Rough figures, taken from calculations and perturbed at random

Calculations on Hf on Ga's site next to S on O's site in β-Ga2O3 with approximate HSE06 yield a +3/+1 charge-state transition energy above the VBM of 1.36 eV.
With approximate HSE06, we obtain for the N_O-N_O pair in polar orthorhombic HfO2 (remark: N_O–N_O(+4) may not be converged; the host may rearrange around N_O(+7); N_O(+7) may not be converged) a binding energy evaluated at the host's own trapped hole's level of -3.4 eV.
With approximate r2SCAN, we obtain for the S_Si–V_Si complex, q = +1 in SiC in P63mc (4H, unpaired electrons: 1) an energy barrier for diffusion (excluding formation) (within the (0 0 1) plane) of 5.92 eV.
With approximate HSE06, we obtain for Cd on Ga's site next to Sn on Ga's site in wurtzite GaN an association energy for Cd_Ga(0) + Sn_Ga(+1) → Cd_Ga–Sn_Ga(+1) of -0.1 eV.